Properties predicted by machine learning (not first-principles results):

amorphous Si65Al35 oxynitride with 22% N | ML-DFT (r2SCAN) (remark: a learned potential made the glass) | formation energy: -2.49 eV atom⁻¹